These calculated values have been blurred a little, so none is exact.

For the grain boundary segregation free energy for Ti solute in Au at 750 K, the approximate r²SCAN value is about -0.34 eV.
The entry for Bi solute in Mo at 450 K records the approximate r²SCAN grain boundary segregation free energy as about -1.67 eV.
In approximate r²SCAN, the grain boundary segregation free energy associated with C solute in Pd at 900 K is 0.0 eV.
According to approximate r²SCAN, the grain boundary segregation free energy for Si in Cu at 800 K equals -0.21 eV.
If you need the grain boundary segregation free energy for I solute in Ru at 450 K, approximate r²SCAN gives -1.3 eV.
For Mn solute in Ti at 400 K, the approximate r²SCAN grain boundary segregation free energy is 0.04 eV.
Result for Cd solute in Ta at 550 K, approximate r²SCAN level, grain boundary segregation free energy: -0.3 eV.
When Tl solute in Ta at 750 K is treated with approximate r²SCAN, the grain boundary segregation free energy is -0.28 eV.
The grain boundary segregation free energy that approximate r²SCAN assigns to Na in Ru at 800 K is about -0.97 eV.
Approximate r²SCAN grain boundary segregation free energy for Mn in Ti at 400 K: about 0.01 eV.
For the grain boundary segregation free energy of Hf solute in Ti at 700 K, approximate r²SCAN yields -0.26 eV.
Here the grain boundary segregation free energy for Tl solute in Pt at 750 K is given by approximate r²SCAN as -0.33 eV.
Here the grain boundary segregation free energy for Os in Ru at 400 K is given by approximate r²SCAN as -0.24 eV.
The value we adopt for the approximate r²SCAN grain boundary segregation free energy of B in Ir at 650 K is -1.8 eV.
The short answer is that the approximate r²SCAN grain boundary segregation free energy for As solute in Pt at 700 K is about -0.7 eV.
Checked the approximate r²SCAN grain boundary segregation free energy for Ag solute in Ru at 550 K and got about -0.71 eV.
